Within ML-r2SCAN meta-GGA, the (101) tetragonal PtAg2Au9 surface (space group #123) is found to have a surface energy of 1.0 J/m². Within ML-r²SCAN+rVV10, the (001) monoclinic Cu5Au surface (space group #8) is found to have a surface energy of 1.7 J/m². Within ML-r²SCAN+rVV10, the (10-11) trigonal Ba3As2S8 surface (space group #164) is found to have a surface energy of 0.4 J/m². the (100) tetragonal Cs4Ca3Cl10 surface (space group #139) was studied in ML-r²SCAN+rVV10, where its surface energy equals 0.3 J/m². Within ML-r2SCAN meta-GGA, the (0001) surface of AlScO3 (space group P63/mmc) is found to have a surface energy of 1.4 J/m². the (201) monoclinic Bi5S7 surface (space group #12) was studied in ML-r²SCAN+rVV10, where its surface energy equals 0.3 J/m². Within ML-r2SCAN meta-GGA, the (1-10) triclinic La8Nb6WSiO32 surface (space group #1) is found to have a surface energy of 0.9 J/m². Within ML-r2SCAN meta-GGA, the (010) surface of Hf3N2 (space group Immm) is found to have a surface energy of 1.8 J/m². Within ML-r2SCAN meta-GGA, the (11-2) monoclinic CuMgAlTe3 surface (space group #8) is found to have a surface energy of 0.4 J/m². Within ML-r2SCAN meta-GGA, the (102) surface of Ga2GeSe (space group I-42d) is found to have a surface energy of 0.7 J/m². Within ML-r2SCAN meta-GGA, the (0001) hexagonal SrAl3 surface (space group #194) is found to have a surface energy of 0.8 J/m². Within ML-r²SCAN+U, the (21-31) rhombohedral Pb3Mn3V4O16 surface (space group #155) is found to have a surface energy of 0.6 J/m². Within ML-r2SCAN meta-GGA, the (101) tetragonal BaY2Pt2 surface (space group #139) is found to have a surface energy of 0.9 J/m². Within ML-r2SCAN meta-GGA, the (01-15) rhombohedral BaIn3Nb4O12 surface (space group #166) is found to have a surface energy of 0.8 J/m². Within ML-r2SCAN meta-GGA, the (10-11) trigonal Sc3TiNi8 surface (space group #156) is found to have a surface energy of 2.1 J/m². the (20-21) hexagonal LaTaSi3 surface (space group #194) was studied in ML-r2SCAN meta-GGA, where its surface energy equals 1.5 J/m². The (110) surface of LiCuTaO4 (space group P4322) was studied in ML-r2SCAN meta-GGA, where its surface energy equals 0.9 J/m². Within ML-r2SCAN meta-GGA, the (114) tetragonal Sc3TiCo4 surface (space group #123) is found to have a surface energy of 2.1 J/m². the (112) tetragonal NaSrNbTcO6 surface (space group #131) was studied in ML-r2SCAN meta-GGA, where its surface energy equals 1.4 J/m². Within ML-r2SCAN meta-GGA, the (111) orthorhombic Sc4Si2N surface (space group #55) is found to have a surface energy of 1.5 J/m². the (100) tetragonal BaTa2GeO8 surface (space group #110) was studied in ML-r2SCAN meta-GGA, where its surface energy equals 0.9 J/m². The (01-12) surface of V2Co3In (space group P-3m1) was studied in ML-r2SCAN meta-GGA, where its surface energy equals 2.1 J/m². the (101) tetragonal PdGaAl4 surface (space group #141) was studied in ML-DFT (PBEsol), where its surface energy equals 1.2 J/m². the (010) orthorhombic BaCa2Ni6As6 surface (space group #55) was studied in ML-r²SCAN+rVV10, where its surface energy equals 1.0 J/m². the (100) orthorhombic barium titanium trisulfide surface (space group #62) was studied in ML-r2SCAN meta-GGA, where its surface energy equals 0.4 J/m². Within ML-r2SCAN meta-GGA, the (110) tetragonal Sr6Al7O16F surface (space group #122) is found to have a surface energy of 1.4 J/m². the (10-10) hexagonal NaHf2Al3C3Sb2 surface (space group #194) was studied in ML-r2SCAN meta-GGA, where its surface energy equals 1.1 J/m². the (110) tetragonal CaLaYCu2 surface (space group #127) was studied in ML-r2SCAN meta-GGA, where its surface energy equals 0.9 J/m². the (001) monoclinic K5AlW6O22 surface (space group #5) was studied in ML-r2SCAN meta-GGA, where its surface energy equals 0.3 J/m². the (001) monoclinic Hf2AuBi2 surface (space group #12) was studied in ML-r2SCAN meta-GGA, where its surface energy equals 0.3 J/m². the (10-1) monoclinic LiFeAl4O8 surface (space group #10) was studied in ML-r²SCAN+U, where its surface energy equals 1.4 J/m². The (101) surface of LuInF6 (space group P21/m) was studied in ML-DFT (PBEsol), where its surface energy equals 0.5 J/m².